Predictions of a model fitted to DFT for known or invented materials.

Within ML-DFT (r2SCAN), a (101)-oriented surface of orthorhombic SrCeO3 is found to have a surface formation energy of 0.96 J/m². Within ML-r²SCAN+rVV10, MgFeSiTe4 (Pm) (at 300 K) is found to have a k_L (no isotope scattering) of 2.64 W/m-K. Within ML-DD-RSH-CAM, Cr on Mg's site in Mg2SiSe4 (Pnma) (remark: further charges may be stable) is found to have a trap level E_t − E_v (0/1-) of 2.73 eV. Within ML-r²SCANh, Li2SrCoO4 (I-42m) is found to have an ε_∞ of 4.08. amorphous HfO2-SrO-TiO2-ZrO2 (molar ratio 66:26:5:3) was studied in ML-DFT (r2SCAN) (remark: a learned potential made the glass), where its total dielectric constant (electronic + ionic) equals 17.0. Within ML-DFT (r2SCAN), amorphous Si0.8Ca0.2O1.45N0.24 (remark: a learned potential made the glass) is found to have a total dielectric constant (electronic + ionic) of 6.41. Within ML-DFT (r2SCAN), NdCu2Ga2 (I4/mmm) is found to have an electrical resistivity at 300 K of 17.9 μΩ·cm. RaLuCuFeO5 (P-1) was studied in ML-r²SCAN+U and HSE06, where its ε(0) equals 15.9.